formula, symmetry, theory, mh [mₑ]
columbite-type cadmium metavanadate, -, ML-DFT-r2SCAN, 3
MgCo3O(PO4)3, P-1, ML-r2SCAN+U, 7